Machine-learning estimates, not calculations

Within ML-DFT-r2SCAN, interstitial Se diffusion in AsB (F-43m, No. 216) (zinc-blende, neutral charge state) is found to have a migration barrier of 1.56 eV.
Within estimated DFT-r2SCAN, interstitial Fe diffusion in GeO2 (P3121, No. 152) (α-quartz, neutral charge state) is found to have a migration barrier of 0.34 eV.
Within ML-estimated DFT-r2SCAN, the S–vacancy pair moving on the Se sublattice in SeZn (2- charge state) is found to have a migration barrier of 2.5 eV.
Within estimated DFT-r2SCAN, Cd migration by the vacancy mechanism in SiC (P63mc) (4H, on C's site, paired with a vacancy of C, charge +2) is found to have a migration barrier of 4.65 eV.
The S–vacancy pair moving on the Te sublattice in TeZn (neutral charge state) was studied in ML-predicted DFT-r2SCAN, where its migration barrier equals 1.93 eV.
Within estimated DFT-HSE06, interstitial Hf diffusion in O2Zr (P42/nmc, No. 137) (tetragonal, 2+ charge state) is found to have a migration barrier of 2.14 eV.